Machine-learning estimates, not calculations

At the ML-r2SCAN+rVV10 level, a film of P-6m2 MoP(10-10) on Pmc21 AlInN2(010) [wurtzite (10-10)] (remark: this method failed a lab check: work of separation) shows a work of separation of 1.94 J/m².
According to ML-r2SCAN+rVV10, P-6m2 TaN(10-10) on P4/mmm FePt(101) has a work of separation of 1.89 J/m².
At the ML-r2SCAN+rVV10 level, P-6m2 WC(10-10) on Pm-3m HfIr3(111) shows a work of separation of 5.08 J/m².
At the ML-r2SCAN+rVV10 level, a film of Pmn21 TaIrTe4(001) on Pm-3m RuAl(111) shows a work of separation of 1.88 J/m².
According to ML-r2SCAN+rVV10, a film of Pm-3m MgAu(110) on P-4m2 InGaAs2(112) [zincblende (110)] (remark: this method failed a lab check: work of separation) has a work of separation of 1.23 J/m².
At the ML-r2SCAN+rVV10 level, a film of P63/mmc ScTe(10-10) on P-3m1 La2O3(01-11) (remark: this method failed a lab check: work of separation) shows a work of separation of 0.83 J/m².
According to ML-r2SCAN+rVV10, Al(111) on LiGaO2(100) (β-NaFeO2 structure) (remark: this method failed a lab check: a work of adhesion's change between two substrates) has a work of separation of 1.92 J/m².
At the ML-r2SCAN+rVV10 level, a film of P6/mmm LaCu2(0001) on Pnma IrSi(011) shows a work of separation of 2.83 J/m².
According to ML-r2SCAN+rVV10, Os(0001) in contact with PdSi(011) (remark: this method has passed no lab check, and failed one on pairs that react) has a work of separation of 3.75 J/m².
According to ML-r2SCAN+rVV10, a film of P213 PdGa(110) on P-6m2 LiPd(10-10) has a work of separation of 3.13 J/m².
According to ML-r2SCAN+rVV10, a film of Fm-3m Fe3Si(110) on Fm-3m Pb(110) has a work of separation of 1.88 J/m².
According to ML-r2SCAN+rVV10, a film of P4/mmm MnAl(001) on P-3m1 CaZn2As2(0001) (remark: this method failed a lab check: work of separation) has a work of separation of 1.98 J/m².
According to ML-r2SCAN+rVV10, a film of Pm-3m ZrRh3(111) on I4/mcm Hf2Ge(112) has a work of separation of 4.49 J/m².
At the ML-r2SCAN+rVV10 level, a film of I-43d Cu15Si4(110) on Pm-3m SmRh(110) shows a work of separation of 2.88 J/m².
According to ML-r2SCAN+rVV10, a film of P63/mmc Cd(0001) on P4/mbm Hf3Si2(100) has a work of separation of 2.16 J/m².
At the ML-r2SCAN+rVV10 level, a film of P63/mmc Tm(0001) on Pa-3 PdSb2(110) shows a work of separation of 3.11 J/m².